Neural-network predictions for real and hypothetical materials:

When a vacant iron site (VFe) in triclinic Al21Fe7PWN31 (P-1) is calculated with ML-hybrid DFT (HSE06) (remark: further charges may be stable), the (0/-) CTL above the VBM is 0.7 eV.

We ran ML-DFT (r2SCAN) on the (01-2) surface of triclinic C13H10CuN2O6 (P-1) and found that its ionization potential is 5.9 eV.